Estimated by a model fitted to DFT

ML-estimated r2SCAN+rVV10 gives the Na(110)/MgAl2O4(110) interface (remark: this method failed a lab check: work of separation) a work of interfacial separation of 1 J m⁻². ML-estimated r2SCAN+rVV10 gives the Re(10-11)/Zr5Te4(110) interface a work of interfacial separation of 2.2 J m⁻². ML-estimated r2SCAN+rVV10 predicts that P21/c SrBiO3(10-1) on Pnma LaYO3(100) has a work of interfacial separation of 2 J m⁻². ML-estimated r2SCAN+rVV10 predicts that the Li(100)/TiSi(001) interface has a work of interfacial separation of 1.8 J m⁻². ML-estimated r2SCAN+rVV10 gives Ti-ended CaTiO3(010) covered by Cu(001) (remark: this method failed a lab check: a work of adhesion's change between two substrates) a work of separation (WoS) of 1.2 J m⁻². ML-estimated r2SCAN+rVV10 gives P63/mmc AlTi4N3(0001) on P-6m2 TaN(10-11) a work of interfacial separation of 4.4 J m⁻². ML-estimated r2SCAN+rVV10 predicts that Si-ended Mo3Si(110) covered by Na(110) (remark: this method has passed no lab check, and failed one on pairs that react) has a work of separation (WoS) of 1.4 J m⁻². ML-estimated r2SCAN+rVV10 gives the Sb2Se3(100)/PtP2(110) interface a work of interfacial separation of 0.9 J m⁻². ML-estimated r2SCAN+rVV10 predicts that P-3m1 Co2AlSi2(0001) on Cmce Ga(001) has a work of interfacial separation of 1.9 J m⁻². ML-estimated r2SCAN+rVV10 gives the NbTe4(100)/NiSi(001) interface a work of interfacial separation of 1 J m⁻². ML-estimated r2SCAN+rVV10 predicts that the BaAg5(0001)/RuIn3(001) interface (remark: this method failed a lab check: work of separation) has a work of interfacial separation of 1.7 J m⁻². ML-estimated r2SCAN+rVV10 gives the Ti3O(10-10)/AlF3(01-12) interface (remark: this method failed a lab check: work of separation) a work of interfacial separation of 1.1 J m⁻². ML-estimated r2SCAN+rVV10 predicts that Pt(111) on Ti5Si3(10−10) (Mn5Si3 structure) (remark: this method has passed no lab check, and failed one on pairs that react) has a work of separation (WoS) of 5.3 J m⁻². ML-estimated r2SCAN+rVV10 predicts that the CoPt(101)/AlB2-type YSi2(11-20) interface has a work of interfacial separation of 3.1 J m⁻². ML-estimated r2SCAN+rVV10 predicts that Pm-3m MgAu(110) on Pn-3m SiC2N4(110) (remark: this method failed a lab check: work of separation) has a work of interfacial separation of 0.6 J m⁻². ML-estimated r2SCAN+rVV10 predicts that the In(001)/CaAg(111) interface has a work of interfacial separation of 1.5 J m⁻². ML-estimated r2SCAN+rVV10 gives the Ti(0001)/CaZn2As2(10-11) interface (remark: this method failed a lab check: work of separation) a work of interfacial separation of 2 J m⁻². ML-estimated r2SCAN+rVV10 predicts that the TbMg(110)/Bi(01-12) interface has a work of interfacial separation of 1.6 J m⁻². ML-estimated r2SCAN+rVV10 gives Pna21 BeSiN2(010) on P-31m CdAs2O6(10-10) a work of interfacial separation of 3.6 J m⁻². ML-estimated r2SCAN+rVV10 predicts that Pm-3m Mg3NF3(100) on Pnma SrHfO3(101) has a work of interfacial separation of 2.6 J m⁻². ML-estimated r2SCAN+rVV10 gives the CoAl(110)/hexagonal NbN(10-12) interface a work of interfacial separation of 3.7 J m⁻². ML-estimated r2SCAN+rVV10 predicts that the W5Si3(101)/Ru(10-11) interface has a work of interfacial separation of 5.4 J m⁻². ML-estimated r2SCAN+rVV10 predicts that the Ti3Al(0001)/PrMg(110) interface has a work of interfacial separation of 2.4 J m⁻². ML-estimated r2SCAN+rVV10 predicts that Fm-3m CoSi2(111) on C2/m Sc2Si2O7(010) (remark: this method failed a lab check: work of separation) has a work of interfacial separation of 1 J m⁻².